Surrogate-model predictions

We ran ML-estimated hybrid DFT (HSE06) on O on Hf's site next to Se on O's site in monoclinic HfO2 [P21/c] (remark: shallow levels aren't counted) and found that its trap depth Ec − Et (-2/-1) is 2.35 eV.
When the Nb-Ti pair (NbLa–TiAl) in rhombohedral perovskite lanthanum aluminate is calculated with ML-estimated hybrid DFT (HSE06) (remark: shallow levels aren't counted), the trap depth Ec − Et (-1/0) is 0.42 eV.
We ran ML-predicted hybrid DFT (HSE06) on the Ga-Fe pair (Ga_Si–Feᵢ) in α-quartz silica (remark: shallow levels aren't counted) and found that its trap depth Ec − Et (-1/0) is 2.21 eV.